Surrogate-model predictions

Calculations on a Fm-3m K2S (110)/F-43m ScPdSb (110) stack with surrogate r²SCAN+rVV10 yield an ideal work of separation of 0.84 J/m2. Calculations on a Fd-3m YPt2 (110)/Fd-3m HfW2 (110) stack with surrogate r²SCAN+rVV10 yield an ideal work of separation of 5.06 J/m2. Calculations on a R-3m RbDyO2 (10-14)/C2/c GdNbO4 (010) stack with surrogate r²SCAN+rVV10 yield an ideal work of separation of 0.99 J/m2. With surrogate r²SCAN+rVV10, we obtain for a Cmcm ScSi (010)/F-43m InP (111)A stack (remark: this method failed a lab check: work of separation) an ideal work of separation of 1.55 J/m2. Calculations on K(110) on Ta-ended TaN(10−12) (tungsten carbide structure) with surrogate r²SCAN+rVV10 (remark: this method has passed no lab check, and failed one on pairs that react) yield an ideal work of separation of 1.16 J/m2. With surrogate r²SCAN+rVV10, we obtain for I41/amd Sn(101) on P63/mmc Tl(10-11) an ideal work of separation of 0.96 J/m2. With surrogate r²SCAN+rVV10, we obtain for Fd-3m HfMo2(100) on Fm-3m CsF(100) (remark: this method failed a lab check: work of separation) an ideal work of separation of 0.81 J/m2. With surrogate r²SCAN+rVV10, we obtain for I4/m Ti5Te4(100) on Pm-3m BaNbO3(100) an ideal work of separation of 0.51 J/m2.